Estimates for ideal, clean interfaces

Fm-3m K2Te(111) with a P4/nmm PbBrF(001) overlayer was studied in surrogate r2SCAN+rVV10, where its work of separation equals 0.17 J/m2.
P4/nmm ZrSiSe(001) on Pnnm Ti2Se(110) was studied in surrogate r2SCAN+rVV10, where its work of separation equals 1.79 J/m2.
a film of Ga(010) on Li2SiO3(100) was studied in surrogate r2SCAN+rVV10 (remark: this method failed a lab check: a work of adhesion's change between two substrates), where its work of separation equals 0.28 J/m2.
Li(110) on Hf-ended SrHfO3(101) (orthorhombic perovskite structure) was studied in surrogate r2SCAN+rVV10 (remark: this method failed a lab check: a work of adhesion's change between two substrates), where its work of separation equals 1.28 J/m2.
P-3m1 Sb2Te(0001) with a P4/mbm Hf3Si2(100) overlayer was studied in surrogate r2SCAN+rVV10, where its work of separation equals 2.05 J/m2.
P63/mcm Hf5Ge3(10-10) with a P63/mmc Ta2AlC(0001) overlayer was studied in surrogate r2SCAN+rVV10, where its work of separation equals 4.79 J/m2.
Fm-3m MgS(100) with a F-43m NbRuSb(110) overlayer was studied in surrogate r2SCAN+rVV10, where its work of separation equals 1.05 J/m2.
Within surrogate r2SCAN+rVV10, F-43m AgI(110) with a Pm-3m KZnF3(110) overlayer is found to have a work of separation of 0.27 J/m2.